# Learned estimates of DFT results for known or invented materials (not calculations)

When YAgTe2 (P3m1, trigonal) (temperature: 300) is calculated with ML-r2SCAN+rVV10, the isotopically pure average lattice thermal conductivity at 300 K (r2SCAN, BTE) is 0.92 W/mK.
When Na6Sn2S7 (C2/c, monoclinic) is calculated with ML-r²SCAN, the isotopically pure average lattice thermal conductivity at 300 K (r2SCAN, BTE) is 0.58 W/mK.
We ran ML-r2SCAN+rVV10 on Rb2MnSb2Se6 (C2, monoclinic) (temperature: 300 K) and found that its lattice thermal conductivity κ_l in the absence of isotopic disorder is 0.50 W/mK.
When B24SbAs23 (P31m) is calculated with ML-r²SCAN, the isotopically pure average lattice thermal conductivity at 300 K (r2SCAN, BTE) is 176 W/mK.
We ran ML-r²SCAN on SrCdSi2O6 (C2/c, monoclinic) (temperature: 300 K) and found that its lattice thermal conductivity κ_l in the absence of isotopic disorder is 4.3 W/mK.
We ran ML-r²SCAN on AgHg2GaS4 (I-42m, tetragonal) and found that its isotopically pure average lattice thermal conductivity at 300 K (r2SCAN, BTE) is 0.45 W/mK.
When MgZnTe2 (Pmn21, orthorhombic) (temperature: 300 K) is calculated with ML-r2SCAN+rVV10, the lattice thermal conductivity κ_l in the absence of isotopic disorder is 11.0 W/mK.
When TlAg47S24 (Pm, monoclinic) (temperature: 300 K) is calculated with ML-r2SCAN+rVV10, the lattice thermal conductivity κ_l in the absence of isotopic disorder is 0.316 W/mK.
We ran ML-r²SCAN on RbGa3F10 (P63mc, hexagonal) (temperature: 300 K) and found that its lattice thermal conductivity κ_l in the absence of isotopic disorder is 1.34 W/mK.
When CsMoSbO6 (Ima2) (temperature: 300) is calculated with ML-r²SCAN, the isotopically pure average lattice thermal conductivity at 300 K (r2SCAN, BTE) is 2.31 W/mK.
When HgZn3Te4 (Pmn21, orthorhombic) is calculated with ML-r2SCAN+rVV10, the isotopically pure average lattice thermal conductivity at 300 K (r2SCAN, BTE) is 2.69 W/mK.
We ran ML-r²SCAN on Zn2SnCl8 (C2/m, monoclinic) (temperature: 300 K) and found that its lattice thermal conductivity κ_l in the absence of isotopic disorder is 0.89 W/mK.
We ran ML-r2SCAN+U on Mn2TiSi4O12 (P-1) (at 300 K) and found that its lattice thermal conductivity κ_l in the absence of isotopic disorder is 2.86 W/mK.
When BaSrYNbO6 (F-43m, cubic) (temperature: 300 K) is calculated with ML-r²SCAN, the lattice thermal conductivity κ_l in the absence of isotopic disorder is 1.86 W/mK.
We ran ML-r²SCAN on KLiAl2Se4 (I-4, tetragonal) (temperature: 300 K) and found that its lattice thermal conductivity κ_l in the absence of isotopic disorder is 1.35 W/mK.
When GeSiAs2 (P3m1, trigonal) (temperature: 300) is calculated with ML-r²SCAN, the isotopically pure average lattice thermal conductivity at 300 K (r2SCAN, BTE) is 37 W/mK.
We ran ML-r2SCAN+rVV10 on CaBiCuSe3 (P21/m, monoclinic) (temperature: 300 K) and found that its lattice thermal conductivity κ_l in the absence of isotopic disorder is 1.06 W/mK.
When BaSrTi2N4 (Pbcm, orthorhombic) (temperature: 300) is calculated with ML-r2SCAN+rVV10, the isotopically pure average lattice thermal conductivity at 300 K (r2SCAN, BTE) is 4.7 W/mK.
We ran ML-r2SCAN+rVV10 on tribarium diphosphide (P-3m1, trigonal) (temperature: 300 K) and found that its lattice thermal conductivity κ_l in the absence of isotopic disorder is 1.47 W/mK.
When La5C2O12 (P1, triclinic) (temperature: 300 K) is calculated with ML-r2SCAN+U, the lattice thermal conductivity κ_l in the absence of isotopic disorder is 2.08 W/mK.
We ran ML-r²SCAN on La5Ti3NbO16 (P1) (at 300 K) and found that its lattice thermal conductivity κ_l in the absence of isotopic disorder is 1.94 W/mK.
We ran ML-r2SCAN+rVV10 on RbTbCdTe3 (Cmcm, orthorhombic) (temperature: 300 K) and found that its lattice thermal conductivity κ_l in the absence of isotopic disorder is 0.98 W/mK.
We ran ML-r²SCAN on Na2HfTe3O12 (R-3m) (temperature: 300) and found that its isotopically pure average lattice thermal conductivity at 300 K (r2SCAN, BTE) is 3.4 W/mK.
We ran ML-r2SCAN+rVV10 on Mg2SnSiAs4 (I-4, tetragonal) (temperature: 300 K) and found that its lattice thermal conductivity κ_l in the absence of isotopic disorder is 13.8 W/mK.
When NaHf4SbTeP4O24 (P-1) (temperature: 300) is calculated with ML-r²SCAN, the isotopically pure average lattice thermal conductivity at 300 K (r2SCAN, BTE) is 1.24 W/mK.
When K2SnF6·H2O (Fddd, orthorhombic) (temperature: 300 K) is calculated with ML-r²SCAN, the lattice thermal conductivity κ_l in the absence of isotopic disorder is 0.88 W/mK.
We ran ML-r²SCAN on Ca3UN4 (P2/c, monoclinic) (temperature: 300) and found that its isotopically pure average lattice thermal conductivity at 300 K (r2SCAN, BTE) is 7.4 W/mK.
We ran ML-r²SCAN on Zn3MoN4 (Pbca, orthorhombic) (temperature: 300 K) and found that its lattice thermal conductivity κ_l in the absence of isotopic disorder is 19.5 W/mK.
We ran ML-r²SCAN on SrTi2Ta4N10 (Cm) and found that its isotopically pure average lattice thermal conductivity at 300 K (r2SCAN, BTE) is 4.3 W/mK.
We ran ML-r²SCAN on TlCd2F5 (Cmcm, orthorhombic) (temperature: 300 K) and found that its lattice thermal conductivity κ_l in the absence of isotopic disorder is 0.97 W/mK.
We ran ML-r2SCAN+U on Gd2Ni2O5 (P21/m, monoclinic) (temperature: 300 K) and found that its lattice thermal conductivity κ_l in the absence of isotopic disorder is 5.7 W/mK.
We ran ML-r²SCAN on BaSrTe2O8 (Fmmm) (temperature: 300) and found that its isotopically pure average lattice thermal conductivity at 300 K (r2SCAN, BTE) is 2.01 W/mK.